At the ML-r2SCAN+rVV10 level, the Cr(110)/1L-HfSe₂ junction shows a unrelaxed work of separation of 1.88 J/m².
At the ML-r2SCAN+rVV10 level, the Zn(0001)/1L-SnO junction shows a unrelaxed work of separation of 0.40 J/m².